Estimated by a model fitted to DFT

beta-Si3N4, Li_Si-Mg_Si pair / surrogate HSE06 (remark: shallow levels aren't counted) / -3/-4 thermodynamic level below the CBM: 2.86 eV
4H-SiC (P63mc), Si on the C sublattice and an empty C lattice site on neighbouring sites / ML-predicted HSE06 (remark: shallow levels aren't counted) / +1/0 thermodynamic level below the CBM: 1.62 eV